{"formula": "NdCsTe2", "sg": "Fd-3m, #227", "xc": "ML-r2SCAN+rVV10", "remark": "without LO-TO splitting", "highest-frequency Γ mode without LO–TO splitting [cm-1]": 139}
{"formula": "γ-WFe2O6", "xc": "ML-PBEsol", "remark": "without LO-TO splitting", "highest-frequency Γ mode without LO–TO splitting [cm-1]": 832}
{"formula": "OsIn2S5", "sg": "Cmcm, #63", "xc": "ML-r2SCANh", "remark": "without LO-TO splitting", "highest-frequency Γ mode without LO–TO splitting [cm-1]": 411}
{"formula": "Sr3TeS2", "sg": "P-3m1, #164", "xc": "ML-r2SCAN+rVV10", "remark": "without LO-TO splitting", "highest-frequency Γ mode without LO–TO splitting [cm-1]": 246}
{"formula": "Zn2Cu2Ca3As4", "sg": "P-3m1, #164", "xc": "ML-r2SCAN", "remark": "without LO-TO splitting", "highest-frequency Γ mode without LO–TO splitting [cm-1]": 243}
{"formula": "Cs2Mn3F10", "sg": "C2", "xc": "ML-r2SCAN+U", "remark": "without LO-TO splitting", "highest-frequency Γ mode without LO–TO splitting [cm-1]": 574}
{"formula": "SnMnAuS3", "sg": "P-42m, #111", "xc": "ML-r2SCAN", "remark": "without LO-TO splitting", "highest-frequency Γ mode without LO–TO splitting [cm-1]": 333}
{"formula": "Ru3Ba4O10", "sg": "Cmce, #64", "xc": "ML-r2SCAN", "remark": "without LO-TO splitting", "highest-frequency Γ mode without LO–TO splitting [cm-1]": 716}